ML estimates for possibly hypothetical materials (not first-principles results)

| compound | theory | remark | effective gate work function φ_m,eff [eV] |
|---|---|---|---|
| crystalline RuW on top of a-HfO2, with 4.5 interfacial O atoms per nm² | ML-r²SCAN | a learned potential made the glass; this method failed a lab check | 4.64 |
| Pt3La on top of a-HfO2, with 4.5 interfacial O atoms per nm² | ML-r²SCAN | a learned potential made the glass; this method failed a lab check | 4.85 |